A fitted model's guesses (not calculations)

Ag2Pt3Zn in Cmmm by ML-DFT-r2SCAN → bare plasma frequency ωpl 6.62 eV
LiMg2Zr4Ti in Cmmm by ML-DFT-r2SCAN → bare plasma frequency ωpl 2.48 eV